Surrogate-model predictions for possibly hypothetical materials (not first-principles results):

- SbSeBr (Pnma): ML-r2SCAN+rVV10 (remark: without LO-TO splitting) highest phonon wavenumber at q = 0 (without LO–TO splitting) 231 cm⁻¹
- melt-quenched amorphous As0.48Se0.4Hf0.12: ML-r2SCAN+rVV10 (remark: a learned potential made the glass) formation energy per atom (E_form) -0.31 eV/atom
- NiGe4Pd7 (P-6m2, No. 187): ML-r2SCAN meta-GGA elastic shear modulus 43.7 GPa
- Nb6Cd6Ge2O25 (Ima2, No. 46): ML-r2SCAN meta-GGA conduction-band effective mass 0.68 m0
- Rb2PdCl6 (Fm-3m, No. 225): ML-r2SCAN and r2SCAN+rVV10 ε_inf 3.66
- Ho2TmH9 (C2/m, No. 12): ML-HSE06 hybrid DFT (remark: 4f levels left out) predicted band gap 0.98 eV
- melt-quenched amorphous silicon lanthanum strontium titanium oxynitride (La/(Si+La+Sr+Ti) = 0.31, Sr/(Si+La+Sr+Ti) = 0.25, Ti/(Si+La+Sr+Ti) = 0.07, N/(N+O) = 0.25): ML-r2SCAN meta-GGA (remark: a learned potential made the glass) predicted E_gap (incl. tail states) 2.81 eV
- 6H-SiC(000-1)/WN interface: ML-r2SCAN meta-GGA interface energy -0.76 J/m²